Surrogate-model predictions

Formula	Space group	System	Functional	Result
monoclinic HfO2	-	nitrogen interstitial complexed with an yttrium substitutional on hafnium	estimated HSE06	E_bind (positive if bound) for (Y(Hf)-N(i))⁺ formed from Y(Hf)⁻ + N(i)²⁺ 0.77 eV
anatase TiO2	-	nickel interstitial complexed with a magnesium substitutional on titanium	surrogate HSE06	E_bind (positive if bound) for (Mg(Ti)-Ni(i))²⁻ formed from Mg(Ti)²⁻ + Ni(i)⁰ 0.34 eV
monoclinic ZrO2	P21/c	lithium substitutional on zirconium complexed with a fluorine substitutional on oxygen	ML-estimated HSE06	E_bind (positive if bound) for Fermi energy at mid-gap 1.25 eV
wurtzite ZnO	P63mc	Cu on Zn's site next to Nb on Zn's site	ML-estimated HSE06	E_bind (positive if bound) for (Cu(Zn)-Nb(Zn))⁺ formed from Cu(Zn)⁰ + Nb(Zn)⁺ 0.52 eV